| Crystal | Method | Remark | n-type Schottky barrier height [eV] |
|---|---|---|---|
| NdGa2(0001) [P6/mmm]/La2O2Te(103) [I4/mmm] contact | ML-r²SCAN+rVV10 with HSE06 band edges | this method failed a lab check; 4f levels left out | 0.70 |
| I4/mcm Ir3Si(101) on Fm-3m SnTe(110) | ML-r²SCAN+rVV10 with HSE06 band edges | this method failed a lab check | 0.34 |
| P-31m Ta2N(10-10) on R-3m CdCl2(0001) | ML-r²SCAN+rVV10 with HSE06 band edges | this method failed a lab check | 0.28 |
| NiSi(001) [Pnma]/KMgF3(110) [Pm-3m] contact, fit 2 | ML-r²SCAN+rVV10 with HSE06 band edges | this method failed a lab check | 2.79 |
| Be(10-10) [P63/mmc]/PrCuS2(001) [P21/c] contact | ML-r²SCAN+rVV10 with HSE06 band edges | this method failed a lab check; 4f levels left out | 0.73 |
| LiGa(110) [Fd-3m]/AlP(110) [F-43m] contact | ML-r²SCAN+rVV10 with HSE06 band edges | this method failed a lab check | 0.49 |
| TmTl(111) [Pm-3m]/CaS(100) [Fm-3m] contact | ML-r²SCAN+rVV10 with HSE06 band edges | this method failed a lab check; 4f levels left out | 0.31 |
| Nb4AlC3(0001) [P63/mmc]/CaZn2P2(0001) [P-3m1] contact | ML-r²SCAN+rVV10 with HSE06 band edges | this method failed a lab check | 0.54 |